Estimates, from a fitted model

compound | ML-estimated highest Γ-point phonon frequency [cm⁻¹]
CaNdO3 618
TiGeO4 859
RbC2Br2O 1812
TlBrO 571
Cs2LiGaH6 1517
K2TlYF6 472
Sr2NiSO6 1055
Y3B2As5O20 1064
AgSe2Cl 262
Hg2SnS4 360
ErZnSi2 363
SnFeAg (P4/nmm, tetragonal) 207
Be0.96Hg0.04S (P3121) 621
Zn0.47Mn0.53Se 226
Fe2S3O8 1093
BaCN1.5As0.5 (I4/mcm, tetragonal) 1950
YGeNO2 894
Cs2RhC2 1856
RbAlH4 1845
Na4InSe6 249
BaSb 152
KCa3AlF10 579
Ni0.98Cu0.02O 428
Al0.18Zn2.73As0.5N1.5 590
Ni2P6O17 1301
BaCo2O4 727
Zr0.1Zn0.9 253
Zn4CdIn2Ru2O12 695
LaV0.94Nb0.06O4 (I41/a, tetragonal) 854
Fe2.41Al0.3312Cu0.0288O4 725
Tl10Hg3Br16 150
K3AlNi2F10 570